Properties predicted by machine learning for known or invented materials (not calculations):

At the ML-r2SCAN level, a-Al26.1Hf8.7Mg3.2Ge1.6O55.6N4.8 (remark: a learned potential made the glass) shows a static relative permittivity εr of 11.3.